Estimates, from a fitted model

Columns: ML-estimated band gap [eV]; ML-estimated bulk modulus B [GPa]; ML-estimated highest zone-center phonon frequency [cm⁻¹]
rhombohedral Li3CaMnN2.97O0.03 (R-3): 1.23 80 839
Ca5Nb3.4Ta0.6O15: 4.05 135 874
Ba3SbN0.6P0.4: 0.99 30.0 412
Mn6Tl2SeBr6Cl6: 3.29 23.8 304
AgSmS2: 2.17 65 279
rhombohedral KZn2BiCl2O3 (R32): 3.98 31.2 678
monoclinic Li4Si(GeSe3)2 (C2): 2.17 30.8 472
GdVZn2O6: 3.01 113 837